Machine-learning estimates, not calculations

When the complex formed by a substitutional As impurity at the O site and F in an interstitial position (As_O–F_i) in α-Al2O3 is calculated with ML-predicted HSE06 hybrid DFT, the association energy (positive if bound) for As_O^{1-} + F_i^{1-} -> (As_O–F_i)^{2-} is 0.09 eV. When the complex formed by a substitutional Fe impurity at the Al site and a substitutional S impurity at the N site (FeAl–SN) in wurtzite AlN (space group P63mc) is calculated with ML-predicted HSE06 hybrid DFT, the association energy (positive if bound) for Fe_Al^{1-} + S_N^{1+} -> (Fe_Al–S_N)^{0} is 1.2 eV. We ran ML-HSE06 hybrid DFT on Cd on Si's site next to Sn on Si's site in beta-Si3N4 (space group P63/m) and found that its association energy (positive if bound) for Cd_Si^{1-} + Sn_Si^{0} -> (Cd_Si–Sn_Si)^{1-} is 0.04 eV. When Sr on Si's site next to interstitial H in α-quartz SiO2 (space group P3221) is calculated with estimated HSE06 hybrid DFT, the association energy (positive if bound) for neutral pair from neutral constituents is 6.11 eV. When the complex formed by a substitutional Si impurity at the Zn site and a substitutional Zr impurity at the Zn site (SiZn–ZrZn) in wurtzite OZn is calculated with ML-HSE06 hybrid DFT, the association energy (positive if bound) for neutral pair from neutral constituents is -0.87 eV. We ran ML-estimated HSE06 hybrid DFT on the complex formed by a substitutional Sr impurity at the In site and F in an interstitial position (Sr_In–F_i) in bixbyite In2O3 and found that its association energy (positive if bound) for n-type limit, E_F = E_c is 0.11 eV. We ran ML-HSE06 hybrid DFT on F on P's site next to P on In's site in zinc-blende InP (space group F-43m) and found that its association energy (positive if bound) for F_P^{0} + P_In^{0} -> (F_P–P_In)^{0} is 1.83 eV. We ran surrogate HSE06 hybrid DFT on the complex formed by Be in an interstitial position and O in an interstitial position (Be_i–O_i) in 3C-CSi and found that its association energy (positive if bound) for Be_i^{0} + O_i^{0} -> (Be_i–O_i)^{0} is 0.99 eV. When the complex formed by a substitutional Bi dopant and Cu in an interstitial position (Bi_Si–Cu_i) in Si-I is calculated with estimated HSE06 hybrid DFT, the association energy (positive if bound) for n-type limit, E_F = E_c is 0.31 eV. We ran ML-predicted HSE06 hybrid DFT on the complex formed by a substitutional Ga impurity at the B site and a substitutional O impurity at the N site (GaB–ON) in h-BN and found that its association energy (positive if bound) for Ga_B^{0} + O_N^{1+} -> (Ga_B–O_N)^{1+} is 1 eV. When the complex formed by a substitutional Se impurity at the N site and a substitutional Te impurity at the N site (SeN–TeN) in alpha-GaN is calculated with ML-estimated HSE06 hybrid DFT, the association energy (positive if bound) for Se_N^{1+} + Te_N^{1+} -> (Se_N–Te_N)^{2+} is -0.36 eV. When the complex formed by a substitutional W impurity at the Hf site and Fe in an interstitial position (W_Hf–Fe_i) in o-HfO2 (space group Pca21) is calculated with ML-predicted HSE06 hybrid DFT, the association energy (positive if bound) for neutral pair from neutral constituents is 0.51 eV.